glassy Lu₂O₃/In₂O₃-doped ZrO₂ (16.5 mol% Lu₂O₃ and 5.5 mol% In₂O₃)
functional: ML-r2SCAN+rVV10
remark: a learned potential made the glass
Young's modulus: 131 GPa